VNb2Ba3O9 [P-3m1] by ML-r2SCAN+U and HSE06 → optical permittivity ε_opt 5.98
amorphous Hf78Al22 oxynitride with 37% N by ML-r2SCAN+rVV10 (remark: a learned potential made the glass) → material density 8.84 g/cm3
amorphous SiO2–HfO2 dielectric stack incorporating a layer of Eu–Pb–O with cation fractions of 75% Eu and 25% Pb by ML-r2SCAN (remark: a learned potential made the glass; this method failed a lab check; the HfO2 is largely crystalline) → threshold voltage shift ΔVth -0.570 V
Li2FrI3 [P-4m2] by ML-r2SCAN+rVV10 → mh* 1.82 m0